Machine-learning estimates, not calculations

ML-estimated r²SCAN+rVV10 gives a film of P63/mmc InGaO3(0001) on I41/amd YPO4(110) a work of separation W_sep of 0.99 J/m².

ML-estimated r²SCAN+rVV10 gives a film of P312 SrGeTeO6(11-20) on Pnma BeAl2O4(100) a work of separation W_sep of 2.08 J/m².